Calculated results with some random noise added

We ran approximate HSE06 hybrid DFT on B on Si's site next to a vacancy of Si in 3C-SiC (F-43m) (remark: B_Si–v_Si(0) can rearrange into a lower defect; B_Si–v_Si can rearrange into a lower defect) and found that its trap level Et − Ev (0/−) is 1.84 eV.
When the N_O-Sc_Zr associate in m-zirconium(IV) oxide is calculated with approximate HSE06 hybrid DFT (remark: the host may rearrange around N_O–Sc_Zr(+3)), the trap level Et − Ev (3+/2+) is 2.08 eV.
We ran approximate HSE06 hybrid DFT on the Ba_Hf-Lu_Hf associate in m-hafnium(IV) oxide (remark: the host may rearrange around Ba_Hf–Lu_Hf(0); the host may rearrange around Ba_Hf–Lu_Hf(-1)) and found that its trap level Et − Ev (0/−) is 0.71 eV.